Estimates, from a fitted model

compound | ML-estimated highest Γ-point phonon frequency [cm-1]
Ni₂YSbO₆ (space group R3, No. 146), 708
ScBr₁₂, 357
CePd₄P₁₂, 471
Cs2Y2Ti3O10, 847
LiCSN, 2142
CsC₂AuN₂, 2262
Tl2TeI5.88Cl0.12, 171
Ta2Cu4O9, 827